{"compound": "amorphous GeS (atomic ratio Ge:S = 25:75)", "method": "ML-r²SCAN+D3", "remark": "a learned potential made the glass", "formation energy [eV/atom]": -0.19}